Machine-learning estimates, not calculations

| Compound | Space group | Case | Functional | Remark | Result |
|---|---|---|---|---|---|
| 4H-SiC | - | Se-on-C substitution and a single C vacancy on neighbouring sites | estimated HSE06 | shallow levels aren't counted | +3/+2 level, VBM-referenced 0.56 eV |
| crystalline InGaZnO4, with Ga and Zn ordered in rows | - | substitutional Zn on the Ga site paired with a vacancy left by a missing Zn atom at nearest-neighbour distance | estimated HSE06 | shallow levels aren't counted | transition level for +1/0 relative to the VBM 0.76 eV |
| polar orthorhombic HfO2 | - | nearest-neighbor pair of a Ta_Hf substitution and a boron atom occupying a hafnium site | ML-estimated HSE06 | shallow levels aren't counted | 0/-1 charge-state transition energy above the VBM 4.92 eV |
| bixbyite In2O3 | - | vanadium interstitial defect paired with a manganese interstitial defect | surrogate HSE06 | shallow levels aren't counted | (3+/4+) defect level above the top of the valence band 1.26 eV |
| hafnon (HfSiO4) | - | Ag_Si substitutional defect directly beside substitutional Ti on the Hf site | ML-predicted HSE06 | shallow levels aren't counted | energy of the -2/-3 transition above the valence band top 2.81 eV |
| low quartz (SiO2) | - | O at an interstitial site and an extra K atom between lattice sites on neighbouring sites | ML-HSE06 | shallow levels aren't counted | transition level above valence band (0/-1) 3.25 eV |
| w-AlN | - | complex of a Te_N substitution and Ti in place of one Al atom | ML-estimated HSE06 | shallow levels aren't counted | ε(+2/+1) referenced to the valence band edge 2.77 eV |
| θ-Al2O3 | - | Sr_Al substitutional defect directly beside the Y-on-Al substitution | estimated HSE06 | shallow levels aren't counted | transition level above valence band (+2/+1) 0.14 eV |
| cubic Sc2O3 | - | nearest-neighbor pair of Mn in place of one Sc atom and substitutional K on the Sc sublattice | ML-predicted HSE06 | shallow levels aren't counted | 0/-1 ionization level above the VBM 1.43 eV |
| germanium | - | interstitial C next to interstitial Ni | ML-estimated HSE06 | shallow levels aren't counted | energy of the 0/-1 transition above the valence band top 0.65 eV |
| monoclinic ZrO2 | P21/c | Al substituting for Zr next to substitutional Ta on the Zr sublattice | ML-estimated HSE06 | shallow levels aren't counted | transition level above valence band (0/-1) 4.82 eV |
| β-Ga2O3 | - | Se_O-Be_i complex | surrogate HSE06 | shallow levels aren't counted | (+6/+4) level measured from the valence band maximum 0.27 eV |
| fluorite CaF2 | - | Cu_i-Li_i pair | surrogate HSE06 | shallow levels aren't counted | transition level above valence band (+2/0) 7.16 eV |
| β-Si3N4 | - | complex of B substituting for Si and a Mn atom at an interstitial site | ML-HSE06 | shallow levels aren't counted | +1/0 thermodynamic level (from VBM) 2.54 eV |
| orthorhombic Si2N2O | - | F at a site normally held by N immediately neighbouring Sn occupying one Si site | estimated HSE06 | shallow levels aren't counted | 0/-2 level relative to the VBM 4.92 eV |
| diamond cubic elemental silicon | Fd-3m, #227 | complex of Co at an interstitial site and vanadium at an interstitial site | estimated hybrid DFT (HSE06) | shallow levels aren't counted | trap level Et − Ev (2+/+) 0.45 eV |
| zinc-blende InP | - | nearest-neighbor pair of interstitial Li and a Cl_P substitution | ML-estimated HSE06 | shallow levels aren't counted | thermodynamic +3/+1 level above the valence band 0.72 eV |
| bulk hexagonal BN | - | extra F atom between lattice sites directly beside the V_B defect | ML-estimated HSE06 | shallow levels aren't counted | thermodynamic -1/-2 level above the valence band 3.66 eV |
| rutile TiO2 | P42/mnm | B_Ti-V_Ti complex | ML-estimated HSE06 | shallow levels aren't counted | 0/-1 ionization level above the VBM 0.7 eV |
| bulk 2H-WS2 | - | V_S-O_i complex | surrogate HSE06 | shallow levels aren't counted | transition level above valence band (0/-1) 1.13 eV |
| wurtzite BeO | P63mc | Li on Be's site next to interstitial F | ML-HSE06 | shallow levels aren't counted | thermodynamic charge transition level (-1/-2) from the valence band 3.26 eV |
| rhombohedral perovskite LaAlO3 | - | Cl atom occupying an O site next to substitutional F on the O sublattice | ML-predicted HSE06 | shallow levels aren't counted | +2/0 charge-state transition energy above the VBM 5.28 eV |
| wurtzite GaN | - | Cl at an interstitial site next to Hf occupying one Ga site | ML-estimated HSE06 | shallow levels aren't counted | E(+1/0) − E_VBM 2.05 eV |
| HfZrO4 | Pc | first-neighbour pair formed by Sc at a site normally held by Zr and Fe occupying one Hf site, an ordered alloy | surrogate HSE06 | shallow levels aren't counted | (+1/0) level measured from the valence band maximum 0.74 eV |